Approximate values from a learned model for real and hypothetical materials:

Formula  Space group  Case  Theory  Remark  Result
OsC₂O₂I₂  R3̄  -  ML-r2SCAN+rVV10  -  electron effective mass 2.9 electron masses
Cd(OH)F  P212121  (100) surface, from the bulk band edges  ML-HSE06  -  ionization energy 7.89 eV
SrNp(PO4)2  Cmmm  -  ML-r2SCAN  -  shear modulus 37.8 GPa
BaSr₃Ca₈O₁₂  R3  -  ML-r2SCAN  -  static dielectric constant 19.1
ordered Ga₁.₅Al₁.₅O₄  R3m  (0001) facet, from the bulk band edges  ML-HSE06  -  ionization energy 6.13 eV
ScWN₃  P2/c  -  ML-G0W0 with spin-orbit coupling  -  predicted band gap 2.54 eV
MgW on amorphous HfSiO4  -  -  ML-r2SCAN  a learned potential made the glass  unrelaxed work of separation 1.45 J/m²
Ta2NbSb3Se12  C2  -  ML-HSE06  -  predicted band gap 0.60 eV
BTaO₃ on top of Si  -  -  ML-r2SCAN with hybrid band edges  a learned potential made the glass; this method failed a lab check  electron barrier 1.01 eV
SrAuCSe₃  P2₁  -  ML-HSE06  -  static dielectric constant 11.3
Ta₅Fe  P4/mmm  -  ML-r2SCAN  -  shear modulus 65 GPa
a-In₀.₆₂Sn₀.₃₁P₀.₀₇O₁.₇₂₅  -  -  ML-r2SCAN+rVV10  a learned potential made the glass  formation energy -1.84 eV/atom
Rh₃V₂  P3̄m1  (112̄0) facet  ML-r2SCAN  -  surface energy 2.29 J/m²
Tl on InP(110)  -  -  ML-r2SCAN  -  interface energy 0.61 J/m²
Ce2Hf2O5S2  I4/mmm  -  ML-HSE06  -  predicted band gap 2.25 eV
Be₂Al₂O₅  Pna2₁  Al-site vacancy (V_Al)  ML-HSE06  further charges may be stable  transition level above valence band (+1/0) 0.97 eV
iron  Im3̄m  dilute Al solute  ML-r2SCAN  -  heat of solution from its element -0.73 eV
CaAlBe3  Cmmm  (131) surface  ML-r2SCAN  -  adsorption energy of CO by r2SCAN -1.88 eV
YTa₂O₆  P2₁/c  -  ML-DD-r2SCANH with spin-orbit coupling  -  predicted band gap 1.28 eV
Si₁₄H₁₄AgN₅O₃  P2/c  migration of the Ag vacancy, ion charge: 1, path: the easiest  ML-r2SCAN+rVV10 on a learned potential's paths  -  migration barrier 1.41 eV
scheelite-type BaWO₄(101) covered by Sn(100)  -  -  ML-r2SCAN+rVV10  this method failed a lab check  work of separation 0.36 J/m²
a-B₀.₄₃Mg₀.₂₃Si₀.₂₂Ca₀.₁₂O₁.₄₃₅  -  -  ML-r2SCAN  a learned potential made the glass  static dielectric constant 6.30
In0.4375Al0.5625As/In0.1875Al0.0625Ga0.75As on GaAs(001)  -  -  ML-HSE06 + SOC  this method failed a lab check  electron barrier from the first layer into the second -0.32 eV
magnesium nitrate  P3̄m1  -  ML-r2SCAN+U  -  electronic permittivity 2.53
ordered In₀.₅Sc₀.₅N  Pna2₁  -  ML-r2SCAN  -  mean linear thermal expansion at 300 K 3.5 ppm/K
ML PtTe₂ contacted by Mg(101̄0)  -  -  ML-r2SCAN+rVV10  -  unrelaxed work of separation 0.76 J/m²
LiCuBeAl₂S₅  P2₁  migration of the Be vacancy, ion charge: 1, path: the easiest  ML-HSE06 on a learned potential's paths  -  migration barrier 1.35 eV
Pt3CuAg2  P-3m1  (0001) surface  ML-r2SCAN+rVV10  -  work function 5.30 eV
amorphous Ga16Se84  -  -  ML-r2SCAN+D3  a learned potential made the glass  formation energy -0.15 eV/atom
ML GaS contacted by ZrSiTe  -  -  ML-r2SCAN+rVV10 with HSE06 band edges  this method failed a lab check  electron barrier 1.33 eV
Rb₂Ba₃RhTa₃O₁₃  Cmcm  -  ML-r2SCAN+rVV10  -  formation energy -2.91 eV per atom
RbInSe₃  P2₁/c  H interstitial defect (Hᵢ)  ML-r2SCAN+rVV10 with HSE06 band edges  further charges may be stable  transition level above valence band (0/-1) 1.13 eV